Machine-learning estimates, not calculations

## Si, pair made of an interstitial oxygen atom and an interstitial vanadium atom
surrogate HSE06 results
binding energy Eb (positive means attraction) for Fermi energy at the conduction band edge: 0.66 eV

## SiGe, ordered as zinc blende (the real alloy is random), Zr substituting for Si adjacent to As occupying one Si site
surrogate HSE06 results
Fermi-level-dependent binding energy at mid-gap: 0.04 eV

## LiTaO3, N(O) diffusing via V(O), q = -1, rhombohedral
ML-estimated r2SCAN results
migration energy: 3.36 eV

## 4H-SiC, P_Si-Co_i complex
ML-HSE06 results
binding energy, neutral complex from neutral partners: 0.92 eV

## 2H-WSe2 (space group P63/mmc), Ga on W's site next to Ta on W's site
ML-estimated HSE06 results
remark: shallow levels aren't counted
E(0/-1) − E_VBM: 0.46 eV

## beta-Si3N4 (space group P63/m), C at a N site beside a B_Si substitution
ML-HSE06 results
binding energy of the +1 complex: 1.49 eV

## wurtzite AlN, I substituting for N next to the Sb-on-Al substitution
ML-estimated HSE06 results
binding energy (positive if they attract) (Fermi level at the valence band's top): -1.95 eV

## Y2O3, Hf in interstitial configuration in the +4 charge state, bixbyite
surrogate r2SCAN results
long-range migration barrier: 1.98 eV

## hexagonal La2O3, Lu at a La site next to a Sn atom occupying a La site
estimated HSE06 results
remark: shallow levels aren't counted
thermodynamic charge transition level (+2/+1) from the valence band: 0.51 eV

## rutile GeO2, C on interstitial sites [+2]
ML-r2SCAN results
diffusion barrier: 1.47 eV

## BN (space group P63/mmc), interstitial cobalt diffusion, hexagonal, charge +1
ML-estimated r2SCAN results
migration barrier: 0.26 eV

## zinc-blende GaAs (space group F-43m), Se at an As site next to substitutional Ta on the Ga sublattice
ML-HSE06 results
binding energy (positive if they attract) (Fermi level at the valence band's top): -0.83 eV

## rock-salt TiC, Pt_Ti bound to a nearest-neighbour Ti vacancy
estimated r2SCAN results
migration enthalpy: 5.1 eV

## rock-salt MgO, Be on Mg's site next to interstitial H
estimated HSE06 results
remark: shallow levels aren't counted
transition level for +1/-1 relative to the VBM: 4.65 eV

## C (space group Fd-3m), Si migration by the interstitial mechanism, diamond-cubic, charge +2
ML-predicted r2SCAN results
diffusion barrier: 2.67 eV

## monoclinic HfO2 (space group P21/c), C-on-Hf substitution with the Sn-on-Hf substitution as its nearest neighbour
ML-estimated HSE06 results
remark: shallow levels aren't counted
transition level above valence band (-2/-4): 4.63 eV

## diamond-cubic Ge (space group Fd-3m, No. 227), complex of substitutional Te and substitutional vanadium
ML-estimated HSE06 results
association energy ((Te(Ge)–vanadium(Ge))^{+1} from Te(Ge)^{+2} + vanadium(Ge)^{-1}, positive = bound): 1.18 eV

## Hf0.5Zr0.5O2 in hafnia's polar orthorhombic form, with Hf and Zr in alternate (001) planes, I_O-Y_Zr pair
estimated HSE06 results
pair binding energy at total charge -2: 0.23 eV

## LaAlO3, Br_int in the -1 charge state, rhombohedral
ML-HSE06 results
activation energy for migration: 1.15 eV

## bulk 2H-MoS2, first-neighbour pair formed by Sn substituting for Mo and substitutional Ta on the Mo site
estimated HSE06 results
remark: shallow levels aren't counted
-2/-3 charge-state transition energy above the VBM: 1.11 eV

## wurtzite ZnO, nearest-neighbor pair of a Na atom at an interstitial site and N on the O site
estimated HSE06 results
energy released by the reaction N_O(-1) + Na_i(+1) → N_O–Na_i(0): 0.67 eV

## zinc-blende GaP (space group F-43m), first-neighbour pair formed by a single Cu interstitial and an extra K atom between lattice sites
ML-HSE06 results
remark: shallow levels aren't counted
+2/0 level below the conduction band minimum: 0.73 eV

## orthorhombic Si2N2O, substitutional Cd on the Si sublattice next to K at a Si site
estimated HSE06 results
binding energy (positive if they attract) (between neutral defects): 1.78 eV

## zinc-blende InP (space group F-43m), scandium in place of one indium atom beside germanium at an indium site
ML-estimated HSE06 results
binding energy (positive if they attract) (Ge_In(+1) + Sc_In(0) → Ge_In–Sc_In(+1)): 0 eV

## rutile SnO2, Y_Sn substitutional defect as a nearest neighbour of the Sb-on-Sn substitution
ML-HSE06 results
binding energy (Fermi level at the conduction band's bottom): 0.57 eV

## beta-Ga2O3 (space group C2/m), Mn replacing a Ga atom beside substitutional Be on the Ga sublattice
ML-predicted HSE06 results
charge-conserving binding energy for Be_Ga(-1) + Mn_Ga(-1) → Be_Ga–Mn_Ga(-2): -0.38 eV

## zinc-blende GaSb (space group F-43m), Br_Sb-Te_Sb pair
surrogate HSE06 results
remark: shallow levels aren't counted
thermodynamic +1/-1 level above the valence band: 0.76 eV

## tetragonal SnO, Al_Sn-Cu_i complex
ML-estimated HSE06 results
fixed-charge binding energy (q = 0): 0.57 eV

## monoclinic ZrO2, S substituting for O adjacent to a single Zr vacancy
ML-estimated HSE06 results
remark: shallow levels aren't counted
-2/-4 thermodynamic level (from VBM): 3.21 eV

## 2H-WS2 (space group P63/mmc), Si-on-S substitution next to O substituting for S
surrogate HSE06 results
remark: shallow levels aren't counted
location of ε(0/-1) above the valence band edge: 0.76 eV

## In0.5Ga0.5As, with In and Ga in alternate (001) planes (the real alloy is mostly random), Sn on In's site next to interstitial N
estimated HSE06 results
binding energy (positive if they attract) (Sn_In(+1) + N_i(-1) → Sn_In–N_i(0)): 0.63 eV

## YF3 (space group Pnma), Pd migration by the interstitial mechanism, orthorhombic, charge +1
surrogate HSE06 results
migration enthalpy: 1.27 eV